Estimates, from a fitted model

Re: ML-estimated elastic stiffness constant C11 of RbCuBr3
It's 24.4 GPa.